Surrogate-model predictions

silicon, first-neighbour pair formed by Cr occupying one Si site and N on the Si sublattice / ML-HSE06 / Fermi-level-dependent binding energy at the conduction band's bottom 1.4 eV
β-Si3N4, lithium interstitial beside hafnium in place of one silicon atom / ML-predicted HSE06 / energy gain upon Hf_Si(-1) + Li_i(-1) → Hf_Si–Li_i(-2) 0.83 eV
monoclinic HfO2, In_Hf substitution paired with Nb substituting for Hf / ML-estimated HSE06 / pair binding energy (In_Hf(-1) + Nb_Hf(-1) → In_Hf–Nb_Hf(-2)) -0.16 eV
InGaZnO4 in P2/m, Zn replacing a Ga atom beside a Ge atom occupying an In site, an ordered alloy / ML-HSE06 / binding energy (positive if they attract) (between neutral defects) 2.76 eV
diamond, S_C-Zr_C pair / surrogate HSE06 / binding energy for all-neutral constituents 0.79 eV
zinc-blende GaAs, Ca-on-Ga substitution as a nearest neighbour of Ca at a site normally held by Ga / ML-HSE06 / neutral-state association energy -0.01 eV
HfSiO4 in I41/amd, Cl on O's site next to Ti on Hf's site / ML-HSE06 / energy lowering upon pairing, Cl_O(-1) + Ti_Hf(-2) → Cl_O–Ti_Hf(-3) 0.18 eV
bixbyite In2O3, nearest-neighbour pair of one Sc atom in place of a host In atom and Be substituting for In / ML-predicted HSE06 / neutral complex dissociation energy 0.18 eV
Si2N2O in Cmc21, one Te atom in place of a host O atom paired with the F_i defect at nearest-neighbour distance / surrogate HSE06 / pair binding energy for a Fermi level at the valence band's top 2.16 eV
zinc-blende InP in F-43m, 1NN complex of B at a site normally held by In with the N_i defect / ML-predicted HSE06 / binding energy for all-neutral constituents 0.73 eV
Hf0.5Zr0.5O2 in hafnia's polar orthorhombic form, with Hf and Zr in alternate (001) planes, complex of Ca at a Hf site and Si replacing a Hf atom / ML-estimated HSE06 / charge-conserving binding energy for Ca_Hf(-2) + Si_Hf(-2) → Ca_Hf–Si_Hf(-4) -0.25 eV
α-quartz SiO2, one Cu atom in an interstitial position as a nearest neighbour of one Y atom in place of a host Si atom / ML-predicted HSE06 / charge-neutral pair binding energy 6.18 eV
rhombohedral LaAlO3 in R-3c, Mo_La substitutional defect and substitutional Be on the La site on neighbouring sites / estimated HSE06 / binding energy of the complex formed via Be_La(-1) + Mo_La(-1) → Be_La–Mo_La(-2) 0.35 eV
α-GaN, missing N atom next to a Ga interstitial / ML-HSE06 / binding energy of the complex formed via v_N(0) + Ga_i(+1) → v_N–Ga_i(+1) 2.79 eV
β-Ga2O3, first-neighbour pair formed by Cu substituting for Ga and an extra Co atom between lattice sites / ML-predicted HSE06 / complex binding energy for total charge -1 1.46 eV
bulk 2H-MoS2, Ge on Mo's site next to a vacancy of Mo / ML-predicted HSE06 / complex binding energy, Ge_Mo(-2) + v_Mo(-1) → Ge_Mo–v_Mo(-3) 0.15 eV
4H-SiC, platinum on the silicon site paired with an iron interstitial / estimated HSE06 / pair binding energy (Pt_Si(+1) + Fe_i(+1) → Pt_Si–Fe_i(+2)) 0.85 eV
cubic BAs in F-43m, magnesium replacing a boron atom next to an O_i interstitial / surrogate HSE06 / association energy for Mg_B(-1) + O_i(0) → Mg_B–O_i(-1) 0.34 eV
α-Al2O3, interstitial Fe beside W in place of one Al atom / ML-HSE06 / fixed-charge binding energy for W_Al(+1) + Fe_i(0) → W_Al–Fe_i(+1) 1.05 eV
anatase TiO2 in I41/amd, Y substituting for Ti as a nearest neighbour of Cu occupying one Ti site / surrogate HSE06 / binding energy (positive if they attract) (Cu_Ti(-2) + Y_Ti(-1) → Cu_Ti–Y_Ti(-3)) 0 eV
monoclinic ZrO2, one Ag atom in place of a host Zr atom directly beside the C interstitial / ML-HSE06 / binding energy (attraction positive) for Ag_Zr(-3) + C_i(+1) → Ag_Zr–C_i(-2) 1.73 eV
cubic CdTe, 1NN complex of Ge on the Cd sublattice with a single Mn interstitial / ML-HSE06 / energy released by the reaction Ge_Cd(+2) + Mn_i(+1) → Ge_Cd–Mn_i(+3) -0.44 eV
wurtzite AlN in P63mc, Cl on the N site beside As replacing a N atom / surrogate HSE06 / binding energy of the complex formed via As_N(+2) + Cl_N(+2) → As_N–Cl_N(+4) -1.32 eV
ZrSiO4 in I41/amd, Lu_Si-Fe_i pair / ML-HSE06 / binding energy of the complex formed via Lu_Si(-1) + Fe_i(+1) → Lu_Si–Fe_i(0) 0.74 eV
rutile GeO2 in P42/mnm, nearest-neighbor pair of sodium at a germanium site and aluminum substituting for germanium / surrogate HSE06 / charge-neutral pair binding energy 1.12 eV
Ge-I, pair made of an interstitial H atom and an interstitial vanadium atom / surrogate HSE / binding energy (positive if bound) for H(i)[−] + vanadium(i)[2+] ⇌ (H(i)-vanadium(i))[+] 1.72 eV
B4 ZnO, complex of C on the O site and a Zn_i interstitial / estimated HSE06 / fixed-charge binding energy (q = +1) 2.03 eV